LaYO3 (001) (Pnma) with a LaZn (100) (Pm-3m) overlayer; ML-r²SCAN+rVV10 (remark: this method failed a lab check); separation work 1.59 J/m2
NaAlF4 (010) (Cmcm) with a V (110) (Im-3m) overlayer; ML-r²SCAN+rVV10 (remark: this method failed a lab check); separation work 0.30 J/m2
GaSb (110) (F-43m) with a Cu2GeS3 (010) (Cc) overlayer, fit 2; ML-r²SCAN+rVV10 (remark: this method failed a lab check); separation work 0.61 J/m2
Fm-3m Au(111) on R3m CsGeI3(11-20); ML-r²SCAN+rVV10 (remark: this method failed a lab check); separation work 0.43 J/m2
La2SiO5 (010) (P2_1/c) with an AgCl (110) (Fm-3m) overlayer; ML-r²SCAN+rVV10 (remark: this method failed a lab check); separation work 0.92 J/m2
CrSi2 (10-10) (P6_222) with a Li2Se (110) (Fm-3m) overlayer; ML-r²SCAN+rVV10 (remark: this method failed a lab check); separation work 1.24 J/m2
P63/m Si3N4(10-10) on R-3c ZnCO3(10-14); ML-r²SCAN+rVV10 (remark: this method failed a lab check); separation work 1.71 J/m2
Mg2NF (001) (I4_1/amd) with a Sc2Se3 (001) (Fddd) overlayer; ML-r²SCAN+rVV10 (remark: this method failed a lab check); separation work 0.94 J/m2